| Compound | Space group | Functional | Hole eff. mass [m_e] |
|---|---|---|---|
| Rb2YbI4 | #139 | ML-r2SCAN+rVV10 | 38 |